Estimates, from a fitted model

ML-estimated forbidden gap [eV]:
Cu₆TlSe₁₄W₃In 1.50
Sr₀.₉₄Ba₀.₀₆Ga₂S₄ 3.95
HoFe₀.₆₄Cr₀.₃₆O₃ 1.89
Zn₃HP₄AsSe₁₄ 2.07
MnCo₂S₄ 0.56
RbZn2B3O7 4.70
AgAs₀.₁₆Bi₀.₈₄Se₂ 0.53
CrBr₂O₆ 2.32
Ag₀.₃₆Cu₂.₆₄PS₄ 2.36
K₃Nd₀.₂Sm₀.₈As₂S₈ 2.25
Eu₄Sn₃O₁₂ 3.36
CsB₃P₂S₁₀ 3.46
Ba0.25Sr0.75La2O4 (space group I-42d) 4.90
VBi(SO₄)₂ 2.27
Rb₁.₈Tl₀.₂S 2.35
Sm₂Hf₂O₇ 4.97
Ba0.5Te0.6Pb0.5Se0.35S0.05 1.05
SrMg₂AlN₃ 3.33
BeZn₂Cd₂Te₅ 2.22
Al₀.₉₇In₀.₀₃P 2.49
K₀.₃₇AsAg₀.₆₃Se₂ 1.76
B₀.₀₁Ga₀.₉₉N 3.37
Te₀.₅₄Se₀.₄₆ 0.93
GaTe₃Ge 0.95